Formula; Space group; Case; Method; Surface energy γ [J m-2]
phosphoryl trifluoride; Pnma, #62; (210) slab; ML-r2SCAN+rVV10; 0.11
LiGeIn2; P42/mnm, #136; (211) slab; ML-r²SCAN; 0.48
AgIrBa2N; P4/mmm, #123; (113) slab; ML-GGA-PBEsol; 0.78
Na8Pt; Cmcm; (001) surface; ML-r²SCAN; 0.25
Hg2Ni4GdNa; P21, #4; (10-2) slab; ML-r²SCAN; 0.93
UKH2Cl8; P-1, #2; (010) slab; ML-r2SCAN+rVV10; 0.14
Pd5BeSi2; P4/nmm; (103) surface; ML-r²SCAN; 1.37
YCO3; Pnma; (211) surface; ML-r²SCAN; 0.73
RuMoAu2; Fm-3m, #225; (331) slab; ML-r2SCAN+rVV10; 1.60
CdCeAsSe; Pmmn, #59; (010) slab; ML-r2SCAN+rVV10; 0.78
GaAcO3; Aem2, #39; (010) slab; ML-r²SCAN; 1.24
diantimony pentasulfide; Fdd2, #43; (111) slab; ML-r2SCAN+rVV10; 0.24